Estimated by a model fitted to DFT

formula  functional  remark  interfacial work of separation [J/m²]
cubic LaPb3(111) on rhombohedral MoB2(01-12)  ML-r²SCAN+rVV10  -  2.23
CsCl-type HoMg(100) on cubic TiIr3(110)  ML-r²SCAN+rVV10  -  4.69
tetragonal Ta3B2(100) on cubic MgAg(110)  ML-r²SCAN+rVV10  -  2.74
Fdd2 Y3Ge5(001) on Fm-3m YP(100)  ML-r²SCAN+rVV10  -  1.08
Pm-3m RuAl(110) on R-3m BaNiF6(11-20)  ML-r²SCAN+rVV10  this method failed a lab check: work of separation  2.22
cubic antiperovskite K3OI(100) on cubic CsPbCl3(100)  ML-r²SCAN+rVV10  -  1.19
MgCu2-type HfMo2(100) on tetragonal Mn3Ga(001)  ML-r²SCAN+rVV10  -  4.14
cubic PrH2(111) on hexagonal CaIn2P2(0001)  ML-r²SCAN+rVV10  this method failed a lab check: work of separation  1.9
cubic LaPd3(111) on bcc Cs(110)  ML-r²SCAN+rVV10  -  0.84
A15 Nb3Au(110) on hexagonal MoC(10-10)  ML-r²SCAN+rVV10  -  5.74
Fm-3m Ag(111) on P213 RhSi(111)  ML-r²SCAN+rVV10  -  2.36
CrSi2-type NbGe2(10-10) on tetragonal CuInSe2(110)  ML-r²SCAN+rVV10  this method failed a lab check: work of separation  1.38